These calculated values have been blurred a little, so none is exact.

The approximate DFT (r2SCAN) data give the vacancy formation energy (VFE) for the vanadium–vacancy pair moving on the Cu sublattice in Cu as about 0.93 eV.
In approximate DFT (r2SCAN), the vacancy formation energy (VFE) associated with the Ni–vacancy pair moving on the Mo sublattice in Mo is 3.06 eV.
What does approximate DFT (r2SCAN) give for the vacancy formation energy (VFE) of the Mo–vacancy pair moving on the Cu sublattice in Cu? 0.57 eV.
For Si migration by the vacancy mechanism in Ag (Fm-3m, fcc, on Ag's site, paired with a vacancy of Ag), the approximate DFT (r2SCAN) vacancy formation energy (VFE) is 0.90 eV.
For the Sn–vacancy pair moving on the Ti sublattice in hcp Ti (P6_3/mmc), the vacancy formation energy (VFE) at the approximate DFT (r2SCAN) level of theory is 2.8 eV.
Turning to Ti migration by the vacancy mechanism in W (Im-3m, bcc, on W's site, paired with a vacancy of W), the approximate DFT (r2SCAN) vacancy formation energy (VFE) amounts to about 3.75 eV.
Evaluating the vacancy formation energy (VFE) for the Ge–vacancy pair moving on the W sublattice in W with approximate DFT (r2SCAN) gives about 3.61 eV.
Entry for Zr migration by the vacancy mechanism in Ru (P63/mmc, hcp, on Ru's site, paired with a vacancy of Ru): approximate DFT (r2SCAN) vacancy formation energy (VFE) = about 2.9 eV.
For the Pd–vacancy pair moving on the Au sublattice in Au, the vacancy formation energy (VFE) at the approximate DFT (r2SCAN) level of theory is about 0.09 eV.
Approximate DFT (r2SCAN) | the Si–vacancy pair moving on the Ru sublattice in Ru | vacancy formation energy (VFE) | 2.81 eV
The value we adopt for the approximate DFT (r2SCAN) vacancy formation energy (VFE) of the Mg–vacancy pair moving on the Pt sublattice in Pt is 0.26 eV.
The vacancy formation energy (VFE) for the Re–vacancy pair moving on the Ta sublattice in bcc Ta (Im-3m), according to approximate DFT (r2SCAN), is 2.82 eV.
Note on the Cr–vacancy pair moving on the Nb sublattice in Nb: vacancy formation energy (VFE) with approximate DFT (r2SCAN) is about 2.60 eV.
For the vacancy formation energy (VFE) of Nb migration by the vacancy mechanism in Al (Fm-3m, fcc, on Al's site, paired with a vacancy of Al), approximate DFT (r2SCAN) yields 0.78 eV.
If approximate DFT (r2SCAN) is used for the Ni–vacancy pair moving on the W sublattice in W, the resulting vacancy formation energy (VFE) is about 3.6 eV.
Approximate DFT (r2SCAN) predicts the vacancy formation energy (VFE) for Ni migration by the vacancy mechanism in Pt (Fm-3m, fcc, on Pt's site, paired with a vacancy of Pt) to be 0.51 eV.
Entry for the Ti–vacancy pair moving on the Nb sublattice in Nb: approximate DFT (r2SCAN) vacancy formation energy (VFE) = 2.7 eV.
At the approximate DFT (r2SCAN) level, the vacancy formation energy (VFE) for the Sn–vacancy pair moving on the Al sublattice in Al is about 0.62 eV.
